# Values estimated by a neural network for known or invented materials (not simulated directly)

formula  symmetry  system  theory  remark  (0/−) charge transition level above the VBM [eV]
P<sub>2</sub>Se<sub>2</sub>O<sub>9</sub>  Cc  vacant Se site  ML-HSE06  further charges may be stable  1.2
In<sub>6</sub>Se<sub>7</sub>  P2<sub>1</sub>/m  Se-site P  ML-r2SCAN+rVV10 with HSE06 band edges  further charges may be stable  0.0
Zn<sub>4</sub>O(AsO<sub>4</sub>)<sub>2</sub>  P2<sub>1</sub>/c  O-site N  ML-r2SCAN with HSE06 band edges  further charges may be stable  1.6
Pb<sub>2</sub>GaSbSe<sub>5</sub>  Pnma  Pb-site Ti  ML-HSE06  further charges may be stable  1.5
RuP3  P-1  C on P's site  ML-r2SCAN with HSE06 band edges  further charges may be stable  0.4
lanthanum oxide (La<sub>2</sub>O<sub>3</sub>)  P-3m1  La-site Sr  ML-PBE0  further charges may be stable  0.9
Mg2Si2AsP3  C2  N on P's site  ML-r2SCAN with HSE06 band edges  further charges may be stable  2.1
CuScO2  R-3m  Cu on Sc's site  ML-r2SCAN with HSE06 band edges  further charges may be stable  1.0
arsenic telluride (As<sub>2</sub>Te<sub>3</sub>)  C2/m  As-site C  ML-r2SCAN+rVV10 with HSE06 band edges  further charges may be stable  0.1
CsFe<sub>4</sub>Te<sub>4</sub>  Pmmm  vacant Cs site  ML-HSE06  further charges may be stable  0.2
K<sub>14</sub>Sr<sub>2</sub>O<sub>9</sub>  P-3  O-site F  ML-HSE06  further charges may be stable  3.3
ordered In<sub>0.75</sub>Ga<sub>0.25</sub>P  P-43m  P-site C  ML-r2SCAN with HSE06 band edges  further charges may be stable  0.0
Cs2UO2(P2O7)  Pmmn  N on O's site  ML-r2SCAN with HSE06 band edges  further charges may be stable  2.2
Na<sub>8</sub>TiO<sub>6</sub>  I-4  Ti-site In  ML-r2SCAN with HSE06 band edges  further charges may be stable  2.0
SrZn<sub>2</sub>Sb<sub>2</sub>  P-3m1  Zn-on-Sr antisite defect  ML-r2SCAN with HSE06 band edges  further charges may be stable  0.3
cadmium germanium arsenide (CdGeAs<sub>2</sub>)  I-42d  As-site C  ML-HSE06  further charges may be stable  0.0
La3CuGeSe7  I41  Ge on La's site  ML-r2SCAN+rVV10 with HSE06 band edges  further charges may be stable  0.4
weberite-type Y<sub>3</sub>TaO<sub>7</sub>  C222<sub>1</sub>  Ta-site W  ML-r2SCAN with HSE06 band edges  further charges may be stable  4.0
Cu2MgSiTe3S  Cm, no. 8  copper vacancy  ML-HSE06  further charges may be stable  0.1
ordered In<sub>0.5</sub>Al<sub>0.5</sub>As  I-42d  In-site Ba  ML-DD-RSH-CAM  further charges may be stable  0.3
Ag<sub>2</sub>SnTe<sub>2</sub>Se  Cmc2<sub>1</sub>  Se-site N  ML-HSE06  further charges may be stable  0.1
titanium dioxide (TiO<sub>2</sub>)  Pbcn  Ti-site vanadium  ML-r2SCAN with HSE06 band edges  further charges may be stable  2.9
TiGeSe4O12  Cm  Se vacancy  ML-HSE06  further charges may be stable  2.0
LiB<sub>2</sub>PN<sub>4</sub>  I-42m  Li-on-P antisite defect  ML-r2SCAN with HSE06 band edges  further charges may be stable  1.3
Hf<sub>3</sub>O<sub>3</sub>N<sub>2</sub>  Cm  Hf-site Al  ML-r2SCAN with HSE06 band edges  further charges may be stable  0.5
germanium disulfide (GeS<sub>2</sub>)  P4<sub>2</sub>/nmc  S-site Cl  ML-r2SCAN+rVV10 with HSE06 band edges  further charges may be stable  1.6
ordered Ge<sub>0.75</sub>Si<sub>0.25</sub>O<sub>2</sub>  P3<sub>2</sub>21  Ge-site Al  ML-HSE06  further charges may be stable  1.4
Al<sub>5</sub>P<sub>3</sub>S<sub>3</sub>  Pmm2  S-on-Al antisite defect  ML-HSE06  further charges may be stable  1.2
RbNi<sub>2</sub>(HPO<sub>4</sub>)(PO<sub>4</sub>)  P-1  vacant Rb site  ML-DD-RSH-CAM  further charges may be stable  2.3
Ga5As3S3  Pmm2  Mg on Ga's site  ML-r2SCAN with HSE06 band edges  further charges may be stable  0.4
Mg3(BO3)2  Pnnm  Cl on O's site  ML-HSE06  further charges may be stable  5.6
gallium(II) sulfide (GaS)  P6<sub>3</sub>/mmc  S-site N  ML-HSE06  further charges may be stable  0.6